Estimates from a network trained on simulations for possibly hypothetical materials (not simulated directly)

## ZrSiO$_{4}$(110) [I4$_{1}$/amd] covered by PdSi(011) [Pnma]
ML-r²SCAN+rVV10 with HSE06 band edges results
remark: this method failed a lab check
barrier height Φ$_{Bn}$: 1.4 eV

## ZnSe(100) [F$\bar{4}$3m] covered by RuAl(100) [Pm$\bar{3}$m], coincidence cell 2
ML-r²SCAN+rVV10 with HSE06 band edges results
remark: this method failed a lab check
barrier height Φ$_{Bn}$: 1.2 eV

## CaO$_{2}$(001) [I4/mmm] covered by Hf$_{2}$S(0001) [P6$_{3}$/mmc]
ML-r²SCAN+rVV10 with HSE06 band edges results
remark: this method failed a lab check
barrier height Φ$_{Bn}$: 2.6 eV

## TeO$_{2}$(101) [P4$_{1}$2$_{1}$2] covered by PtSi(100) [Pnma]
ML-r²SCAN+rVV10 with HSE06 band edges results
remark: this method failed a lab check
barrier height Φ$_{Bn}$: 1.6 eV

## Li$_{2}$ZrF$_{6}$(10$\bar{1}$0) [P$\bar{3}$1m] covered by TiN(100) [Fm$\bar{3}$m]
ML-r²SCAN+rVV10 with HSE06 band edges results
remark: this method failed a lab check
barrier height Φ$_{Bn}$: 1.0 eV

## AgInS$_{2}$(103) [I$\bar{4}$2d] covered by In(101) [I4/mmm]
ML-r²SCAN+rVV10 with HSE06 band edges results
remark: this method failed a lab check
barrier height Φ$_{Bn}$: 0.3 eV

## AlInN$_{2}$(100) [Pmc2$_{1}$] [wurtzite (11-20)] covered by FeCo(110) [Pm$\bar{3}$m]
ML-r²SCAN+rVV10 with HSE06 band edges results
remark: this method failed a lab check
barrier height Φ$_{Bn}$: 0.6 eV

## P63/mmc Hf(10-11) on F-43m TaRuSb(110)
ML-r²SCAN+rVV10 with HSE06 band edges results
remark: this method failed a lab check
barrier height Φ$_{Bn}$: 0.5 eV